Output of a DFT surrogate for materials that may not exist (not first-principles results):

| formula | symmetry | case | functional | result |
|---|---|---|---|---|
| W3Mn3C | Fd-3m | - | ML-r2SCAN | spin polarization of the density of states at the Fermi level 11 % |
| tetragonal Ta8B3C7 | P4/nmm | - | ML-r2SCAN | electrical resistivity times electron mean free path (ρ·λ) for transport along the best axis 11.1 ×10⁻¹⁶ Ω m² |
| triclinic BaB2Te2S6 | P-1 | - | ML-r²SCAN+rVV10 | E_coh (SOC) 4.11 eV atom⁻¹ |
| monoclinic Cs2AgNbSe4 | P2/m | - | ML-r²SCAN+rVV10 shifted to the HSE06 gap | Δn(λ → ∞) 0.265 |
| tetragonal Mg2CdCa2Te5 | I-4m2 | at 300 kelvin | ML-r²SCAN+rVV10 | median phonon group velocity (heat-carrying modes) 1.55 km/s |
| tetragonal SrMg2PtZn | I4mm | - | ML-r2SCAN | E_coh (SOC) 2.89 eV atom⁻¹ |
| triclinic Ga4PoTeSe4S4 | P-1 | - | ML-r²SCAN+rVV10 | bulk modulus 23 GPa |
| orthorhombic La3Rh2Ga7 | Pmmn | - | ML-r2SCAN | reflectivity at 650 nm 55.3 % |